# Properties predicted by machine learning for known or invented materials (not calculations)

According to ML-r2SCAN, LaMn (Pm-3m) has a phonon contribution to the Helmholtz free energy (T = 50 K) of 15.9 meV per atom.
According to ML-r2SCAN, orthorhombic Ag2 Co1 Cr2 O8 (Amm2, #38) has a phonon contribution to the Helmholtz free energy (T = 50 K) of 64.8 meV per atom.
According to ML-r2SCAN, cubic O12 Sb5 Y3 (I-43m, #217) has a phonon contribution to the Helmholtz free energy (T = 50 K) of 57.7 meV per atom.
According to ML-r2SCAN, monoclinic As1 Ba1 F1 O4 Sr1 (Cc, #9) has a phonon contribution to the Helmholtz free energy (T = 50 K) of 57.4 meV per atom.
At the ML-r2SCAN+rVV10 level, Rb2CuCl4 (Cmce) shows a phonon contribution to the Helmholtz free energy (T = 50 K) of 22.7 meV per atom.
At the ML-r2SCAN level, trigonal Ba1 Cs1 O6 W1 (P312, #149) shows a phonon contribution to the Helmholtz free energy (T = 50 K) of 55.3 meV per atom.
At the ML-r2SCAN level, Ba3Co2Ni8P4Ir4 (C2) shows a phonon contribution to the Helmholtz free energy (T = 50 K) of 34.6 meV per atom.
According to ML-r2SCAN+U, K5Pu3O12 (P-62m) has a phonon contribution to the Helmholtz free energy (T = 50 K) of 49.4 meV per atom.
At the ML-r2SCAN+rVV10 level, tetragonal Cl4 Pd1 Rb2 (P4/mmm, #123) shows a phonon contribution to the Helmholtz free energy (T = 50 K) of 25.0 meV per atom.
According to ML-r2SCAN, Ti3InC (Pm-3m) has a phonon contribution to the Helmholtz free energy (T = 50 K) of 51.8 meV per atom.
At the ML-r2SCAN+rVV10 level, monoclinic Cl2 Se2 Zr1 (C2/m, #12) shows a phonon contribution to the Helmholtz free energy (T = 50 K) of 31.4 meV per atom.
At the ML-r2SCAN level, triclinic Cr3 Cs9 Mn3 O34 V4 (P-1, #2) shows a phonon contribution to the Helmholtz free energy (T = 50 K) of 66.2 meV per atom.
According to ML-r2SCAN, RhV (Pm-3m) has a phonon contribution to the Helmholtz free energy (T = 50 K) of 29.8 meV per atom.
At the ML-r2SCAN level, cubic As1 Ni1 S1 (P213, #198) shows a phonon contribution to the Helmholtz free energy (T = 50 K) of 40.0 meV per atom.
According to ML-r2SCAN, triclinic Au1 I4 K1 O12 (P-1, #2) has a phonon contribution to the Helmholtz free energy (T = 50 K) of 61.6 meV per atom.
At the ML-r2SCAN level, Li3Mg2Cu5Si2Se6S4 (P-421m) shows a phonon contribution to the Helmholtz free energy (T = 50 K) of 38.9 meV per atom.